Estimated by a model fitted to DFT

## monoclinic ZrO2, W_Zr substitutional defect and Si occupying one Zr site on neighbouring sites
ML-HSE06 results
remark: shallow levels aren't counted
+3/+2 level below the conduction band minimum: 4.87 eV

## bixbyite In2O3, interstitial cobalt beside beryllium substituting for indium
ML-estimated HSE06 results
association energy for Be_In(-1) + Co_i(+2) → Be_In–Co_i(+1): 1.83 eV

## alpha-quartz SiO2 (P3221), complex of a single Cu interstitial and an extra Cu atom between lattice sites at nearest-neighbour separation
estimated HSE06 results
neutral-state association energy: 3.8 eV

## crystalline InGaZnO4, with Ga and Zn ordered in rows, Ca on In's site next to a vacancy of Ga
ML-HSE06 results
fixed-charge binding energy for Ca_In(-1) + v_Ga(0) → Ca_In–v_Ga(-1): 0.31 eV

## 4H-SiC, F at a C site paired with substitutional Ga on the C sublattice
surrogate HSE06 results
energy lowering upon pairing, F_C(+1) + Ga_C(-1) → F_C–Ga_C(0): 1.6 eV

## wurtzite AlN, Ge on Al's site next to interstitial Li
ML-HSE06 results
remark: shallow levels aren't counted
thermodynamic -1/-2 level above the valence band: 5.58 eV

## diamond cubic silicon, Sn at a substitutional site complexed with vanadium at an interstitial site
ML-HSE06 results
Eb ((Sn_{Si}-vanadiumᵢ)⁺² formed from Sn_{Si}⁰ + vanadiumᵢ⁺², isolated defects minus complex): 0.13 eV

## germanium, 1NN complex of a single Ge vacancy with the Be interstitial
surrogate HSE06 results
remark: shallow levels aren't counted
transition level above valence band (0/-1): 0.21 eV

## monoclinic Ga2O3, complex of Fe in place of one Ga atom and substitutional Sb on the Ga sublattice
ML-predicted HSE06 results
binding energy (positive if they attract) (Fe_Ga(0) + Sb_Ga(+2) → Fe_Ga–Sb_Ga(+2)): 0.05 eV

## CuAu-I ordered InGaAs2 (P-4m2), single As atom replacing In and the Zn-on-Ga substitution on neighbouring sites, an ordered alloy
ML-predicted HSE06 results
binding energy (positive if they attract) (between neutral defects): 0.95 eV

## anatase TiO2, La at a site normally held by Ti adjacent to one Mo atom in place of a host Ti atom
estimated HSE06 results
remark: shallow levels aren't counted
ε(+3/+2) referenced to the valence band edge: 0.71 eV

## diamond, As substituting for C paired with an extra, interstitial Cl atom
surrogate HSE06 results
remark: shallow levels aren't counted
transition level above valence band (+1/0): 2.87 eV